Values estimated by a neural network (not first-principles results)

Compound & Space group & Theory & Real part of the dielectric constant at a wavelength of 633 nm \\
\hline
NdPtP & P63/mmc & ML-DFT-r2SCAN & 2.1 \\
NbTi9In2 & P4/mmm & ML-DFT-r2SCAN & -2.4 \\
YPt8Cu4 & I4/mmm & ML-DFT-r2SCAN & -7.0 \\
Zr4AlC2Ge & P-6m2 & ML-DFT-r2SCAN & 0.7 \\